Machine-learning estimates for real and hypothetical materials (not calculations)

Compound & Symmetry & System & Functional & Remark & Result \\
\hline
NbV2B4 & Immm, #71 & - & ML-r²SCAN & - & bulk modulus B 290 GPa \\
MgMoN2(10-10)/CuScO2(10-10) heterojunction & - & - & ML-r2SCAN+rVV10 with HSE06 band edges & - & valence band discontinuity ΔE_v (positive if higher in MgMoN2) 2.35 eV \\
glassy La2O3-TiO2-Ta2O5 (31.7 mol% La2O3 and 9.2 mol% Ta2O5, balance TiO2) & - & - & ML-r2SCAN+rVV10 & a learned potential made the glass & density 5.74 g/cm3 \\
Zn2Sn2SbAs3 & C2 & (11-1) surface & ML-r2SCAN+rVV10 & - & surface energy σ 0.72 J/m² \\
Sr3SeS2 & P-3m1, #164 & temperature: 300 & ML-r2SCAN+rVV10 & - & κ_L (avg., isotopically pure, 300 K, r2SCAN-BTE) 8.5 W m⁻¹ K⁻¹ \\
BiIn2Se4 & P4/nnc, #126 & H_i defect & ML-HSE & further charges may be stable & (0/+) CTL above the VBM 1.41 eV \\
Cu3Au(111)/ZrSiO4(100) stack & - & - & ML-r2SCAN+rVV10 with HSE06 band edges & - & n-SBH 2.11 eV \\
ZrRuAl & Pnma & - & ML-r2SCAN, quasi-harmonic to first order & - & average linear CTE at 300 K (r2SCAN) 8.1 ×10⁻⁶ K⁻¹ \\
HfTiPt & Imma & (301) surface & ML-r²SCAN & - & work function φ 3.79 eV \\
AlAs0.8125P0.1875/Ge on GaAs0.4375P0.5625(001) & - & - & ML-HSE06 with spin–orbit coupling & this method failed a lab check & valence band discontinuity ΔE_v (positive if higher in AlAs0.8125P0.1875) -1.38 eV \\
Ti2NiRh & P4/mmm & - & ML-r²SCAN & - & bulk modulus B 187 GPa \\
Hf3Th3Si2 & P-42_1m, #113 & V_Hf[0] defect, Hf-rich limit & ML-r²SCAN & - & E_f 1.90 eV \\
amorphous Al15S8Sb9Se68 & - & - & an ML model of a learned potential & - & density 4.13 g/cm3 \\
hexagonal Co(10-10)/Ru(0001) interface & - & - & ML-r2SCAN+rVV10 & this method failed a lab check & W_sep 4.82 J/m² \\
Pa-3 FeS2(100) on I-42d MgGeAs2(001) & - & - & ML-r2SCAN+rVV10 & this method failed a lab check & W_sep 1.34 J/m² \\
CdSn2S4 & Pnma, #62 & - & ML-r2SCAN+rVV10 & - & estimated VBM–CBM gap 1.09 eV \\